Output of a DFT surrogate for known or invented materials:

formula, space group, system, method, remark, result
triclinic Te17Se12, P1, interstitial H atom, "an ML model of the study of a defect (r2SCAN+rVV10, against HSE06's band edges)", further charges may be stable, "formation energy of the defect with the Fermi level at mid-gap, under growth conditions that favour it 0.92 eV"
triclinic Li2YNb5O15, P-1, -, ML-DFT (r2SCAN), -, electron effective mass 2.52 mₑ
"amorphous boron silicon magnesium oxide (Si/(B+Si+Mg) = 0.42, Mg/(B+Si+Mg) = 0.08)", -, -, ML-r2SCAN+rVV10, a learned potential made the glass, Young's modulus 42.7 GPa
triclinic B3Ru4C, P-1, substitutional P impurity at the B site, ML-r2SCAN with HSE06 band edges, further charges may be stable, (0/−) charge transition level above the VBM 1.13 eV